# Estimates from a network trained on simulations for possibly hypothetical materials (not calculations)

amorphous Ge–As–Te (13 at.% Ge, 7 at.% As and 80 at.% Te) by ML-r2SCAN+D3 (remark: a learned potential made the glass) => energy of formation per atom 0.1 eV per atom
amorphous Si<sub>0.71</sub>La<sub>0.25</sub>Mg<sub>0.04</sub>O<sub>x</sub> by ML-r²SCAN (remark: a learned potential made the glass) => energy of formation per atom -3.1 eV per atom
amorphous Al73Y10Si9La8 oxide by ML-r²SCAN (remark: a learned potential made the glass) => energy of formation per atom -3.2 eV per atom
amorphous Al<sub>0.45</sub>Sr<sub>0.44</sub>Si<sub>0.11</sub>O<sub>x</sub> by ML-r²SCAN (remark: a learned potential made the glass) => energy of formation per atom -3.2 eV per atom
amorphous SiScO<sub>x</sub> (Si:Sc = 93:7) by ML-r²SCAN (remark: a learned potential made the glass) => energy of formation per atom -3.0 eV per atom
amorphous Si77Sc23 oxynitride with 32% N by ML-r²SCAN (remark: a learned potential made the glass) => energy of formation per atom -2.4 eV per atom
amorphous titanium silicon oxide (Si/(Ti+Si) = 0.49) by ML-r²SCAN (remark: a learned potential made the glass) => energy of formation per atom -2.9 eV per atom
amorphous Ge–Si–Sb–Se (19 at.% Ge, 9 at.% Si, 22 at.% Sb and 50 at.% Se) by ML-r2SCAN+D3 (remark: a learned potential made the glass) => energy of formation per atom -0.2 eV per atom